Estimated by a model fitted to DFT

ML-estimated hybrid DFT (HSE06) predicts that a vanadium interstitial complexed with S substituting for O in monoclinic hafnium dioxide (remark: shallow levels aren't counted) has a transition level ε(+/0) measured from the VBM of 4.01 eV.
surrogate HSE06 predicts that the first-neighbour pair formed by Zr substituting for Al and Sc at a site normally held by Al in w-AlN has a binding energy (positive if they attract) (between neutral defects) of 0.35 eV.
ML-estimated HSE06 gives a Hf atom occupying a Zr site next to a W atom occupying a Zr site in monoclinic ZrO2 a fixed-charge binding energy (q = -1) of -0.02 eV.
ML-predicted HSE06 gives the Cl_i defect as a nearest neighbour of one Sc atom in place of a host Al atom in α-Al2O3 a fixed-charge binding energy (q = +2) of 0.53 eV.
ML-estimated HSE06 gives the +2 state of the Pd interstitial in Sc2O3 (bixbyite) a migration barrier of 1.87 eV.
ML-HSE06 gives Sb on Be's site next to interstitial Li in wurtzite BeO in P63mc a neutral complex dissociation energy of 3.77 eV.
surrogate HSE06 predicts that the Sb_Si-Co_i pair in diamond cubic Si in Fd-3m has an association energy for Sb_Si(+1) + Co_i(0) → Sb_Si–Co_i(+1) of -0.11 eV.
ML-HSE06 predicts that C on Y's site next to Ge on Y's site in cubic Y2O3 in Ia-3 (remark: shallow levels aren't counted) has a ε(+2/0) above the valence band maximum of 3.33 eV.
ML-HSE06 gives a complex of P at a site normally held by O and Ga occupying one Si site at nearest-neighbour separation in α-quartz SiO2 (remark: shallow levels aren't counted) a +4/+2 level relative to the VBM of 0.94 eV.
estimated HSE06 predicts that Ni in interstitial configuration [+1] in SiC (4H) has a migration barrier of 1.61 eV.
ML-predicted HSE06 gives W substituting for Ga next to interstitial Na in wurtzite GaN in P63mc an energy lowering upon pairing, W_Ga(0) + Na_i(+1) → W_Ga–Na_i(+1) of 0.28 eV.
surrogate HSE06 predicts that Ga substituting for O immediately neighbouring substitutional S on the O site in HfZrO4 in Pc (an ordered alloy) has a binding energy with pair and constituents neutral of 1.06 eV.
surrogate HSE06 gives a F_i interstitial beside carbon at a gallium site in zinc-blende GaAs a binding energy (positive if they attract) (C_Ga(+1) + F_i(-1) → C_Ga–F_i(0)) of 0.72 eV.
surrogate HSE predicts that vanadium hopping between interstitial positions in bulk 2H-MoS2 (1+ charge state) has a migration barrier of 1.18 eV.
ML-estimated HSE06 gives the Cu_W-Mg_W pair in bulk 2H-WSe2 (remark: shallow levels aren't counted) a position of the -1/-2 level above the VBM of 0.82 eV.
ML-estimated HSE06 predicts that a complex of an Al atom occupying a Ge site and a Na atom occupying a Ge site in germanium (remark: shallow levels aren't counted) has a E(0/-2) − E_VBM of 0.3 eV.
ML-estimated HSE06 predicts that Cl on Se's site next to Si on Zn's site in zinc-blende ZnSe in F-43m has an equilibrium binding energy at the valence band's top of -1.01 eV.
estimated HSE06 predicts that the first-neighbour pair formed by F substituting for O and a single Cl atom replacing O in anatase (TiO2) has an energy released by the reaction Cl_O(+7) + F_O(+1) → Cl_O–F_O(+8) of -0.52 eV.
ML-predicted HSE06 predicts that the H_i defect and the Zr_Al substitutional defect side by side in cubic AlAs has a binding energy of the 0 complex of 0.95 eV.
ML-predicted HSE06 gives a nearest-neighbor pair of interstitial H and Cl replacing a C atom in cubic diamond (C) a binding energy of the +2 complex of 3.31 eV.
surrogate r2SCAN predicts that migration of interstitial Br in ZnTe in F-43m (zinc-blende, charge +3) has a diffusion barrier of 1.12 eV.
ML-HSE06 predicts that the 1NN complex of the Cr interstitial with Sn at a site normally held by Ga in monoclinic Ga2O3 has a reaction energy gain for Sn_Ga(+1) + Cr_i(+1) → Sn_Ga–Cr_i(+2) of -0.48 eV.
estimated HSE06 gives a Fe atom occupying a Ga site paired with an In atom occupying a Ga site in zinc-blende GaP a E_B (neutral) of 0.07 eV.
ML-estimated HSE06 predicts that Ni on Ga's site next to a vacancy of Ga in CuAu-I ordered InGaAs2 (an ordered alloy) has a complex binding energy, Ni_Ga(-1) + v_Ga(-1) + h⁺ → Ni_Ga–v_Ga(-1) of 0.15 eV.
surrogate HSE06 predicts that interstitial Fe next to interstitial N in rock-salt MgO has an energy lowering upon pairing, Fe_i(+2) + N_i(0) → Fe_i–N_i(+2) of 1.18 eV.
ML-predicted HSE06 predicts that O at a site normally held by Sr paired with Li occupying one Ti site at nearest-neighbour distance in tetragonal SrTiO3 has a binding energy for E_F pinned at mid-gap of 0.69 eV.
ML-predicted r2SCAN gives the P_O–V_O complex [+1] in ZnO (wurtzite) a migration barrier of 1.73 eV.
ML-estimated HSE06 gives substitutional Li on the B sublattice diffusing with a B vacancy [+1] in BAs (zinc-blende) a migration barrier of 3.13 eV.